Values estimated by a neural network (not simulated directly)

Formula	Functional	Remark	Result
Fm-3m SnTe(100) on P-43m Cu3VS4(110)	ML-r2SCAN+rVV10 with HSE06 band edges	-	valence band offset ΔE_v (positive if lower in the substrate) 1.0 eV
amorphous Co83Zr9B8	ML-r2SCAN meta-GGA	a learned potential made the glass	density ρ 8.4 g/cm3
Sr0.5Ca0.5Zr0.5Ti0.5O3/YSc0.5Lu0.5O3 interface on GdScO3(001)	an ML model of a dielectric-dependent hybrid with spin–orbit coupling	this method failed a lab check	conduction band offset ΔE_c (positive if lower in the first layer) 2.6 eV
PtGe contact on AlGaN2(000-1)	ML-r2SCAN meta-GGA	-	energy per unit interface area 1.8 J/m²